Machine-learning estimates, not calculations

At the estimated HSE06 level, the Te-on-O substitution as a nearest neighbour of the Y_Hf substitutional defect in monoclinic HfO2 shows a binding energy (positive if they attract) (Te_O(-2) + Y_Hf(-1) → Te_O–Y_Hf(-3)) of 0.16 eV.

At the ML-estimated HSE06 level, a Cu atom at an interstitial site beside Bi substituting for Si in c-Si shows a binding energy (attraction positive) for Bi_Si(0) + Cu_i(0) → Bi_Si–Cu_i(0) of 0.31 eV.

At the estimated HSE06 level, Pd on C's site next to interstitial O in 4H-SiC shows a stabilization energy of the pair in Pd_C(-1) + O_i(-2) → Pd_C–O_i(-3) of 0.29 eV.

At the ML-estimated HSE06 level, Mg on Al's site next to Si on O's site in sapphire (Al2O3) shows a binding energy (attraction positive) for Mg_Al(-1) + Si_O(+6) → Mg_Al–Si_O(+5) of 3.25 eV.

According to ML-estimated HSE06, a sodium atom occupying a zirconium site next to a hydrogen atom at an interstitial site in monoclinic ZrO2 has a binding energy for all-neutral constituents of 5.61 eV.

At the estimated HSE06 level, the nearest-neighbour pair of Hf at a site normally held by Ga and W substituting for Ga in wurtzite GaN (P63mc) shows a binding energy of the neutral pair of 0.41 eV.

At the surrogate HSE06 level, a pair made of an In substitutional and vanadium at an interstitial site in diamond-cubic Ge shows a binding energy (positive if they attract) (In_Ge(-1) + vanadium_i(+1) → In_Ge–vanadium_i(0)) of 0.54 eV.